IrCuRa2O6 [I4/mmm]; ML-r2SCAN; hole effective mass: 3.8 m₀
Ca2YAg5S6 [C2/m]; ML-r2SCAN; hole effective mass: 0.99 m₀
V2P3O12 [P2_1/c]; ML-r2SCAN+U; hole effective mass: 10.6 m₀
K8Cd4O11 [P1]; ML-r2SCAN+U; hole effective mass: 15.2 m₀
Sr6AcPu2Al3O18 [P4/mmm]; ML-r2SCAN, averaged at 300 K, over all directions; direction-averaged hole mass: 4.4 m₀
ordered Na1.5Li0.5NpSe3 [C2/m]; ML-r2SCAN+rVV10; hole effective mass: 6.9 m₀
C10H20Cl3SnO2 [P-1]; ML-r2SCAN+rVV10; hole effective mass: 8.4 m₀
TaLa3O7 [P1]; ML-r2SCAN; hole effective mass: 5.3 m₀
LaK2RbF6 [R3]; ML-r2SCAN; hole effective mass: 24.5 m₀
ordered LiIn0.5Al0.5S2 [Pc]; an ML model of a calculation of effective masses (r2SCAN on HSE06's structure, without spin-orbit coupling); direction-averaged hole mass: 1.74 m₀
Ga2HgS2 [Pnnm]; ML-r2SCAN+rVV10; hole effective mass: 0.53 m₀
C4H6BrLiN2 [Pca2_1]; ML-r2SCAN+rVV10; hole effective mass: 5.5 m₀
Tl3HgMn2Cl9 [P-3m1]; ML-r2SCAN+U+rVV10; hole effective mass: 2.65 m₀
InNaF4 [P3_1]; ML-r2SCAN; hole effective mass: 15.5 m₀
UTlCl4 [C2/c]; ML-r2SCAN+U+rVV10; hole effective mass: 9.1 m₀
LaHfO6As [P2_1/c]; ML-r2SCAN+rVV10; hole effective mass: 4.7 m₀